compound, theory, electron barrier height [eV]
Sr2TiO4(001) (K2NiF4 structure)/Ni(001) interface, ML-r2SCAN+rVV10 with HSE06 band edges, 0.56
Pb(001) on YF3(010) (β-YF3 structure), ML-r2SCAN+rVV10 with HSE06 band edges, 3.46
LaAlO3(10−14) (rhombohedral perovskite structure)/Fe(110) interface, ML-r2SCAN+rVV10 with HSE06 band edges, 1.34
Na2O(110) (antifluorite structure)/Sb(0001) interface, ML-r2SCAN+rVV10 with HSE06 band edges, 1.22
NaTaO3(010) (orthorhombic perovskite structure)/Hf(0001) interface, ML-r2SCAN+rVV10 with HSE06 band edges, 0.02
Al-ended LiAlO2(101) (γ-LiAlO2 structure)/Ca(001) interface, ML-r2SCAN+rVV10 with HSE06 band edges, 1.79
NaTaO3(010) (orthorhombic perovskite structure)/TiAl(101) interface, ML-r2SCAN+rVV10 with HSE06 band edges, 0.02
SiC(11−20) (4H structure)/TiAl(101) interface, ML-r2SCAN+rVV10 with HSE06 band edges, 1.31